Machine-learning estimates for possibly hypothetical materials (not calculations)

Calculations on a monoclinic HfZrO₄(001) [ferroelectric hafnia (100)]/cubic SrO(100) heterostructure with ML-r2SCAN+rVV10 with HSE06 band edges yield a conduction band lineup (HfZrO₄ measured from SrO) of -0.02 eV.